# Machine-learning estimates for real and hypothetical materials (not first-principles results)

When Ba₂₈.₁Si₁₅.₁O₅₃.₃N₃.₄ glass is calculated with ML-r2SCAN+rVV10 (remark: a learned potential made the glass), the E is 49.5 GPa. When Sn₁₇.₈In₉.₄Ge₅.₁Zn₄O₆₃.₈ glass is calculated with ML-r2SCAN+rVV10 (remark: a learned potential made the glass), the E is 112 GPa. We ran ML-r2SCAN+rVV10 on Zr₁₄.₂Ta₈.₉Al₆.₉Ti₃O₆₇ glass (remark: a learned potential made the glass) and found that its E is 124 GPa. We ran ML-r2SCAN+rVV10 on antimony-selenium-sulfur glass (13 at.% Sb, 58 at.% Se and 29 at.% S) (remark: a learned potential made the glass) and found that its E is 13.1 GPa. When Sn₁₆.₈In₈.₈Zn₈Al₄.₆O₆₁.₈ glass is calculated with ML-r2SCAN+rVV10 (remark: a learned potential made the glass), the E is 120 GPa. We ran ML-r2SCAN+rVV10 on Si₂₃.₃Ti₈.₈La₆.₁O₃₈.₃N₂₃.₅ glass (remark: a learned potential made the glass) and found that its E is 120 GPa. When amorphous Y72Si28 oxide is calculated with ML-r2SCAN+rVV10 (remark: a learned potential made the glass), the E is 104 GPa. When La₃₃.₂Al₁₂.₃O₂₇.₃N₂₇.₃ glass is calculated with ML-r2SCAN+rVV10 (remark: a learned potential made the glass), the E is 81 GPa. We ran ML-r2SCAN+rVV10 on Nb₂₂.₅Ge₅Zr₂.₁O₇₀.₄ glass (remark: a learned potential made the glass) and found that its E is 66 GPa. When germanium-tellurium-sulfur glass (18 at.% Ge, 13 at.% Te and 69 at.% S) is calculated with ML-r2SCAN+rVV10 (remark: a learned potential made the glass), the E is 13.1 GPa. We ran ML-r2SCAN+rVV10 on amorphous Ge16Te33Se45S6 (remark: a learned potential made the glass) and found that its E is 16.0 GPa. We ran ML-r2SCAN+rVV10 on In₂₉.₈Zn₆.₆Al₅O₅₈.₇ glass (remark: a learned potential made the glass) and found that its E is 109 GPa. We ran ML-r2SCAN+rVV10 on amorphous La70Zr17Y13 oxynitride with 5% N (remark: a learned potential made the glass) and found that its E is 87 GPa. When amorphous Ge39Ga29Te29Si3 is calculated with ML-r2SCAN+rVV10 (remark: a learned potential made the glass), the E is 55 GPa. We ran ML-r2SCAN+rVV10 on germanium-tellurium-selenium glass (12 at.% Ge, 82 at.% Te and 6 at.% Se) (remark: a learned potential made the glass) and found that its E is 18.7 GPa. We ran ML-r2SCAN+rVV10 on tin-selenium glass (21 at.% Sn and 79 at.% Se) (remark: a learned potential made the glass) and found that its E is 16.3 GPa. We ran ML-r2SCAN+rVV10 on La₂₇.₃Ti₁₀.₆O₆₂.₁ glass (remark: a learned potential made the glass) and found that its E is 86 GPa. When germanium-arsenic-tellurium glass (55 at.% Ge, 9 at.% As and 36 at.% Te) is calculated with ML-r2SCAN+rVV10 (remark: a learned potential made the glass), the E is 37.4 GPa. When silicon-tellurium glass (9 at.% Si and 91 at.% Te) is calculated with ML-r2SCAN+rVV10 (remark: a learned potential made the glass), the E is 18.3 GPa. When Si₂₃.₁P₅.₄La₃.₄K₂O₆₆ glass is calculated with ML-r2SCAN+rVV10 (remark: a learned potential made the glass), the E is 54 GPa. We ran ML-r2SCAN+rVV10 on tin-silicon-sulfur glass (10 at.% Sn, 4 at.% Si and 86 at.% S) (remark: a learned potential made the glass) and found that its E is 13.0 GPa. We ran ML-r2SCAN+rVV10 on antimony-carbon-selenium glass (33 at.% Sb, 10 at.% C and 57 at.% Se) (remark: a learned potential made the glass) and found that its E is 19.3 GPa. We ran ML-r2SCAN+rVV10 on amorphous Ge37Sb13Se50 (remark: a learned potential made the glass) and found that its E is 26.9 GPa. We ran ML-r2SCAN on iron-hafnium-nitrogen glass (58 at.% Fe, 15 at.% Hf and 27 at.% N) (remark: a learned potential made the glass; the modulus is about 15% above a fully relaxed glass's) and found that its E is 152 GPa. We ran ML-r2SCAN+rVV10 on Nb₂₁.₂Ti₆.₆Si₂.₁O₇₀.₂ glass (remark: a learned potential made the glass) and found that its E is 74 GPa. We ran ML-r2SCAN+rVV10 on antimony-selenium-sulfur glass (21 at.% Sb, 47 at.% Se and 32 at.% S) (remark: a learned potential made the glass) and found that its E is 15.8 GPa. When non-crystalline nickel-aluminum-niobium-copper (59 at.% Ni, 23 at.% Al, 10 at.% Nb and 8 at.% Cu) is calculated with ML-r2SCAN (remark: a learned potential made the glass; the modulus is about 15% above a fully relaxed glass's), the E is 128 GPa. We ran ML-r2SCAN+rVV10 on tungsten-sulfur glass (27 at.% W and 73 at.% S) (remark: a learned potential made the glass) and found that its E is 35.0 GPa. When tantalum-tin-tellurium-selenium glass (16 at.% Ta, 11 at.% Sn, 58 at.% Te and 15 at.% Se) is calculated with ML-r2SCAN+rVV10 (remark: a learned potential made the glass), the E is 24.8 GPa. When C:H glass (47 at.% C and 53 at.% H, 1.698 g/cm3) is calculated with ML-r2SCAN+rVV10 (remark: a learned potential made the glass), the E is 83 GPa. When non-crystalline tantalum-strontium-nickel-silicon (51 at.% Ta, 12 at.% Sr, 10 at.% Ni and 27 at.% Si) is calculated with ML-r2SCAN (remark: a learned potential made the glass; the modulus is about 15% above a fully relaxed glass's), the E is 108 GPa. When amorphous In49Ge36Sn15 oxide is calculated with ML-r2SCAN+rVV10 (remark: a learned potential made the glass), the E is 99 GPa.